| compound | symmetry | case | theory | remark | result |
|---|---|---|---|---|---|
| F-43m GaP (110) on a P6_3/mmc SiC (0001) substrate | - | - | ML-r²SCAN+rVV10 | this method failed a lab check | work per unit area to separate the interface into two free surfaces 1.48 J/m² |
| Ag3 Ca2 Ge1 | Pmc2_1, no. 26 | - | ML-r2SCAN | - | predicted bandgap 0.00 eV |
| Zn0.4375Cd0.5625Se/Zn0.6875Cd0.3125S0.3125Se0.6875 on InP(001) | - | - | ML-HSE06+SOC | this method failed a lab check | valence-band edge of Zn0.4375Cd0.5625Se above that of Zn0.6875Cd0.3125S0.3125Se0.6875 0.03 eV |
| glassy Al0.45Te0.17S0.38 | - | - | ML-r²SCAN+rVV10 | a learned potential made the glass | density 3.38 g/cm³ |
| Y3FeP4O16 | P-1 | - | ML-r²SCAN+U, with HSE06's ε∞ | - | static dielectric constant ε0 10.2 |
| Ag1 H4 Mo1 N1 S4 | I-4, no. 82 | - | ML-r²SCAN+rVV10 | - | predicted bandgap 1.43 eV |
| Ca1 Se14 Si2 Y6 | P3, no. 143 | - | ML-r2SCAN | without LO-TO splitting | highest optical phonon frequency at Γ 457 1/cm |
| Na2CeMnO4 | P2/m | neutral O vacancy, O-rich | ML-r²SCAN+U | - | formation enthalpy 5.30 eV |
| Al1 Ga3 N4 | Pm, no. 6 | substitutional silicon impurity at the aluminum site, Δμ at the growth limit of lowest defect ΔHf | ML-r²SCAN with HSE06 band edges | further charges may be stable | formation energy with the Fermi level at midgap -0.41 eV |
| Bi1 I1 O2 Sr1 | Cmcm, no. 63 | - | ML-r2SCAN | - | mh* 1.87 m₀ |
| amorphous Li74Ge16Al6Ga4 oxide | - | - | ML-r²SCAN+rVV10 | a learned potential made the glass | density 3.14 g/cm³ |
| P6_3/mmc Zn (0001) on a P-4m2 AlGaAs2 (112) [zincblende (110)] substrate | - | - | ML-r²SCAN+rVV10 with HSE06 band edges | this method failed a lab check | n-type SBH 0.95 eV |
| P6_3/mmc Mg (0001) on a R-3 ZnSnF6 (01-12) substrate | - | - | ML-r²SCAN+rVV10 with HSE06 band edges | this method failed a lab check | n-type SBH 0.02 eV |
| Al4CO4 | Cmc21 | B on C's site, in the growth that favours it most | ML-r²SCAN with HSE06 band edges | further charges may be stable | formation energy with the Fermi level at midgap 2.89 eV |
| Ag1 Ca1 Pd1(10-10) surface | P6_3mc, no. 186 | - | ML-r2SCAN | - | γ_surf 0.94 J/m² |
| As3 Li1 O12 Ra4 | Im-3m, no. 229 | - | ML-r2SCAN | - | predicted bandgap 2.07 eV |
| monolayer PbI2 on NiTe2 | - | - | ML-r²SCAN+rVV10 | - | unrelaxed work of adhesion 0.20 J/m² |
| Cd1 F4 K1 Rb1 | I4mm, no. 107 | F and Rb on each other's sites, charge: 0 | ML-r2SCAN | - | site-exchange energy for two neighboring atoms 3.19 eV |
| Cr1 Ga1 P8 S9 | P4/n, no. 85 | - | ML-r²SCAN+rVV10 | - | average electron effective mass 8.0 m₀ |
| As2 Hg1 O7 Ra1 | P-1, no. 2 | - | ML-r2SCAN | - | mh* 3.16 m₀ |
| Ca1 O8 Ti4 | P-1, no. 2 | O and Ca on each other's sites, charge: 0 | ML-r²SCAN+U | - | site-exchange energy for two neighboring atoms 6.18 eV |
| SrPuCu9Ag3 | C2/m | - | ML-r2SCAN | - | ωp 3.18 eV |
| Ca1 S4 Sr3 | P321, no. 150 | interstitial sulfur, Δμ at the growth limit of lowest defect ΔHf | ML-r²SCAN with HSE06 band edges | further charges may be stable | formation energy with the Fermi level at midgap 1.43 eV |
| Bi1 O6 W1 Y1 | P-31c, no. 163 | - | ML-r2SCAN | - | shear modulus 62 GPa |